Surrogate-model predictions

surrogate r2SCAN+rVV10 predicts that cubic NaI(100) grown on orthorhombic BaSiO3(001) has an interface separation energy of 0.49 J m-2.

surrogate r2SCAN+rVV10 predicts that Fd-3m Pd13Te3(111) on Fm-3m Ag(100) has an interface separation energy of 2.44 J m-2.

surrogate r2SCAN+rVV10 gives Cmcm BaPdS2(110) on P63mc InN(11-20) an interface separation energy of 0.93 J m-2.

surrogate r2SCAN+rVV10 predicts that hexagonal MoP(10-11) grown on tetragonal Ta2Si(112) has an interface separation energy of 4.41 J m-2.

surrogate r2SCAN+rVV10 gives monoclinic Sr2Ru3O10(100) grown on tetragonal Hf2Si(101) an interface separation energy of 3.43 J m-2.

surrogate r2SCAN+rVV10 predicts that cubic MgPd(110) grown on hexagonal LiO(11-20) (remark: this method failed a lab check: work of separation) has an interface separation energy of 1.84 J m-2.

surrogate r2SCAN+rVV10 gives Pm-3n Nb3Sn(110) on Pbca HfO2(010) (remark: this method failed a lab check: work of separation) an interface separation energy of 2.35 J m-2.

surrogate r2SCAN+rVV10 predicts that rhombohedral NaLuS2(0001) grown on rhombohedral RbHoO2(10-14) has an interface separation energy of 0.72 J m-2.

surrogate r2SCAN+rVV10 gives Cmcm FeAl6(001) on Fm-3m NaBr(110) (remark: this method failed a lab check: work of separation) an interface separation energy of 0.41 J m-2.

surrogate r2SCAN+rVV10 predicts that tetragonal Ca4Sb2O(001) grown on rhombohedral MgCN2(01-12) has an interface separation energy of 0.48 J m-2.

surrogate r2SCAN+rVV10 predicts that hexagonal Tc(0001) grown on cubic K2SiF6(111) (remark: this method failed a lab check: work of separation) has an interface separation energy of 0.41 J m-2.

surrogate r2SCAN+rVV10 predicts that cubic NdB6(111) grown on hexagonal Hf2S(0001) has an interface separation energy of 3.39 J m-2.

surrogate r2SCAN+rVV10 gives cubic LaMg3(100) grown on W(111) (Pm-3n) an interface separation energy of 3.39 J m-2.

surrogate r2SCAN+rVV10 predicts that cubic NdCd(100) grown on cubic HoHg(110) has an interface separation energy of 2.25 J m-2.

surrogate r2SCAN+rVV10 gives hexagonal MnSb(10-10) grown on hexagonal PbI2(0001) (remark: this method failed a lab check: work of separation) an interface separation energy of 0.2 J m-2.

surrogate r2SCAN+rVV10 predicts that Pnnm CrB4(100) on I4/mcm Zr2Ni(101) has an interface separation energy of 5.18 J m-2.